SnBaK2O4(100) slab (#121) by ML-DFT (r2SCAN) -> ionization energy 4.8 eV
ZrAs2O5 (Pbcn), (001) surface by ML-DFT (r2SCAN) -> ionization energy 6.2 eV
InLiSe2(0001) slab (#166) by ML-DFT (r2SCAN) -> ionization energy 4.6 eV
Ca3AlTi2Si3O14F (P-1), (10-4) surface by ML-DFT (r2SCAN) -> ionization energy 6.8 eV